Machine-learning estimates, not calculations

Q: What does ML-predicted r2SCAN+rVV10 give for NiS(11-20)/YB12(100)?
A: The ideal work of separation is 2.16 J/m².